Estimated by a model fitted to DFT

compound  method  remark  result
D022 NbGa$_3$(101) deposited on trigonal AgScSe$_2$(10$\bar{1}$2)  estimated r2SCAN+rVV10  this method failed a lab check: work of separation  separation work 1.45 J/m2
I4/mmm TiH2(101) on Fm-3m TiC(100)  estimated r2SCAN+rVV10  -  separation work 2.24 J/m2
film of TiN(001) on YSi(111)  estimated r2SCAN+rVV10  this method has passed no lab check, and failed one on pairs that react  ideal work of separation (W$_{sep}$) 1.24 J/m2
orthorhombic LaCrO3(110) with a L12 NbIr3(111) overlayer  estimated r2SCAN+rVV10  this method failed a lab check: work of separation  separation work 2.1 J/m2
cubic Rb$_2$O(111) deposited on cubic GaAs(110)  estimated r2SCAN+rVV10  -  separation work 0.35 J/m2
hexagonal Ti$_2$InN(0001) deposited on cubic HoTl(111)  estimated r2SCAN+rVV10  -  separation work 3.02 J/m2
Fm-3m Ac(111) on Cmcm YSi(010)  estimated r2SCAN+rVV10  -  separation work 1.52 J/m2
Cmcm ZrSi2(010) on Pm-3m LuPd(110)  estimated r2SCAN+rVV10  -  separation work 3.16 J/m2
orthorhombic BaCl$_2$(001) deposited on cubic BaS(100)  estimated r2SCAN+rVV10  -  separation work 0.46 J/m2
B1 NaI(100) deposited on rhombohedral NaHF$_2$(01$\bar{1}$2)  estimated r2SCAN+rVV10  -  separation work 0.26 J/m2
film of Fe(110) on TiSi(110)  estimated r2SCAN+rVV10  this method has passed no lab check, and failed one on pairs that react  ideal work of separation (W$_{sep}$) 3.53 J/m2
cubic ScPt$_3$(100) deposited on tetragonal LaCuOSe(102)  estimated r2SCAN+rVV10  this method failed a lab check: work of separation  separation work 1.86 J/m2
rhombohedral Ni$_3$S$_2$(10$\bar{1}$1) deposited on cubic Cu$_3$NbS$_4$(100)  estimated r2SCAN+rVV10  this method failed a lab check: work of separation  separation work 1.18 J/m2
P21/c La2SiO5(100) on Fm-3m Cs2PbCl6(100)  estimated r2SCAN+rVV10  -  separation work 0.36 J/m2
Pnma SrNbO3(101) on Fm-3m Cu(100)  estimated r2SCAN+rVV10  -  separation work 1.77 J/m2
trigonal TiTe$_2$(0001) deposited on hexagonal SrAg$_5$(10$\bar{1}$0)  estimated r2SCAN+rVV10  -  separation work 1.24 J/m2
fluorite-type PrH$_2$(111) deposited on hexagonal Nb$_2$AlC(0001)  estimated r2SCAN+rVV10  -  separation work 2.58 J/m2
P6222 TaGe2(10-11) on Pnnm NiSb2(010)  estimated r2SCAN+rVV10  -  separation work 1.82 J/m2
InSe(0001) (P$\bar{6}$m2) deposited on cubic BaF$_2$(111)  estimated r2SCAN+rVV10  -  separation work 0.22 J/m2
rhombohedral ZnGeO$_3$(0001) deposited on cubic GaSb(111)A  estimated r2SCAN+rVV10  -  separation work 0.83 J/m2
rock-salt InTe(100) deposited on orthorhombic Hf$_3$AlN(010)  estimated r2SCAN+rVV10  -  separation work 2.52 J/m2
film of Ce(001) on RhSi(001)  estimated r2SCAN+rVV10  this method has passed no lab check, and failed one on pairs that react  ideal work of separation (W$_{sep}$) 3.06 J/m2
hexagonal Pt$_2$Si$_3$(0001) deposited on orthorhombic Ru$_5$Si$_3$(010)  estimated r2SCAN+rVV10  -  separation work 3.49 J/m2
anti-Ruddlesden–Popper Ca$_4$Bi$_2$O(001) deposited on orthorhombic SrCO$_3$(101)  estimated r2SCAN+rVV10  -  separation work 0.51 J/m2